Surrogate-model predictions

Task: estimate the ML-predicted HSE06 result for a complex of interstitial F and interstitial Cr in 4H-SiC.
Answer: E$_{bind}$ (Cr$_{\mathrm{i}}^{2+}$ + F$_{\mathrm{i}}^{+}$ ⇌ (Cr$_{\mathrm{i}}$–F$_{\mathrm{i}}$)$^{3+}$, isolated defects minus complex) 0.07 eV

Q: What does ML-predicted HSE06 give for a complex of substitutional P on the O site and substitutional Nb on the In site in cubic In$_{2}$O$_{3}$?
A: The E$_{bind}$ (neutral pair from neutral constituents, isolated defects minus complex) is 1.84 eV.

Q: What does surrogate HSE06 give for a complex of interstitial Cu and substitutional F on the O site in ordered Hf$_{0.5}$Zr$_{0.5}$O$_{2}$ in No. 7 (ordered alloy phase)?
A: The E$_{bind}$ (Fermi level in the middle of the gap, isolated defects minus complex) is -0.05 eV.

Task: estimate the ML-predicted HSE06 result for a complex of substitutional N and substitutional Cu in α-Ge.
Answer: E$_{bind}$ (Cu$_{\mathrm{Ge}}^{-}$ + N$_{\mathrm{Ge}}^{-}$ ⇌ (Cu$_{\mathrm{Ge}}$–N$_{\mathrm{Ge}}$)$^{2-}$, isolated defects minus complex) 1.3 eV